F-43m AlP(110) on Fd-3m C(100) was studied in ML-r2SCAN+rVV10 with HSE06 band edges, where its valence band discontinuity ΔE_v (positive if higher in AlP) equals -0.7 eV.
MoNiRh2 (Pmmn) was studied in ML-r²SCAN, where its bare plasma frequency ω_pl equals 3.6 eV.
BiZr2VO8 (P2/c, no. 13) was studied in ML-r2SCAN+rVV10, where its incompressibility equals 138 GPa.
Within ML-r2SCAN with HSE06 band edges, the point defect Al_Ti in Ti(SeO3)2 (P2_1/c, no. 14) (remark: further charges may be stable) is found to have an acceptor ionization energy (-/0) of 1.0 eV.
Pd2HfO6 (P-31m, no. 162) was studied in ML-r²SCAN, where its modulus of rigidity equals 101 GPa.
Within ML-r²SCAN, amorphous HfSiAlON (26.5 at.% Hf, 5.9 at.% Si, 2.1 at.% Al, 61 at.% O and 4.6 at.% N) (remark: a learned potential made the glass) is found to have an ε(0) of 16.
Within ML-r2SCAN+rVV10, the point defect Va_Te× in Mg2Al3Cd4Ag3Te12 (P-1, no. 2) (in the tellurium-rich limit) is found to have a formation enthalpy of 2.4 eV.
Cs2RbMgF7 (C2/m, no. 12) was studied in ML-r²SCAN, where its estimated E_gap equals 1.3 eV.
LiSi2Pd20Ru (Cmmm, no. 65) was studied in ML-r²SCAN, where its bare plasma frequency ω_pl equals 3.6 eV.
Within ML-r2SCAN+rVV10, Fm-3m SrCl2(110) on Im-3m Mo(110) (remark: this method failed a lab check) is found to have a separation work of 0.9 J/m2.
Within an ML model of the study of a defect (r2SCAN, against HSE06's band edges), the point defect H_i in GaO (Imm2, no. 44) (remark: further charges may be stable) is found to have a mid-gap defect formation energy in the most favourable chemical-potential limit of 1.1 eV.
K2NiP2 (Cmcm, no. 63) was studied in ML-r2SCAN+rVV10 (remark: without LO-TO splitting), where its ω_max(Γ) equals 516 cm^-1.